Y₆Al₇Zn₇Ge₄ (P-1) by ML-r²SCAN => ρ_0λ along the best axis 25.0 ×10⁻¹⁶ Ω m²